Formula, Symmetry, Case, Method, Defect formation energy [eV]
La2O3, C2/m, "neutral La vacancy, La-rich", ML-DFT-r2SCAN, 12.12
Li2PbTeO6, "P312, No. 149", "neutral O vacancy defect, at the O-rich extreme", ML-DFT-r2SCAN, 1.96